Formula  Method  Remark  Electron barrier [eV]
GaN(0001)/Y₂Au interface  ML-r²SCAN with HSE06 band edges  this method failed a lab check  0.93
AlN(0001)/Ni₂P interface  ML-r²SCAN with HSE06 band edges  this method failed a lab check  2.57
Zr2Cu on α-Ga2O3(0001)  ML-r²SCAN with HSE06 band edges  this method failed a lab check  -0.02
c-BN(110)/ZrGa₂ interface  ML-r²SCAN with HSE06 band edges  this method failed a lab check  2.89
Si(110)/ScIr interface  ML-r²SCAN with HSE06 band edges  this method failed a lab check  0.33
Ta on β-Ga2O3(100)  ML-r²SCAN with HSE06 band edges  this method failed a lab check  0.22
VRh on GaN(000-1)  ML-r²SCAN with HSE06 band edges  this method failed a lab check  0.63
diamond(001)/Hf₃Rh₅ interface  ML-r²SCAN with HSE06 band edges  this method failed a lab check  4.32
Nb3In on AlN(0001)  ML-r²SCAN with HSE06 band edges  this method failed a lab check  2.50
Si(001)/TiZn₂ interface  ML-r²SCAN with HSE06 band edges  this method failed a lab check  0.32
SiGe(110)/CaBi₂ interface  ML-r²SCAN with HSE06 band edges  this method failed a lab check  0.81
ZnS(001)/YNi interface  ML-r²SCAN with HSE06 band edges  this method failed a lab check  0.84